Machine-learning estimates for known or invented materials (not first-principles results):

Within ML-r2SCAN+rVV10, C5H6BrNO4S (P21/c) is found to have an estimated energy band gap of 3.7 eV.